Estimates, from a fitted model

# ML-estimated band gap [electron-volts]; ML-estimated bulk modulus [GPa]; ML-estimated volume per atom [Å³]
cubic KZnN (F4̄3m) is 1.29 64 16.68
NaSmAs₄O₁₂ is 4.54 73 13.46
Bi₂Te₁.₇Se₁.₃ is 0.23 40.0 31.5
Rb₀.₀₇Cs₀.₉₃PbI₃ is 1.85 12.1 45.9
NdTlAs₂S₆ is 1.95 30.0 24.2
Ba2InSb0.9Sc0.1Se5 is 1.96 41.3 29.6
RbTa₃(SeO₆)₂ is 3.93 63 15.17
Al₀.₉₆In₀.₀₄Cl₃ is 6.27 15.9 22.9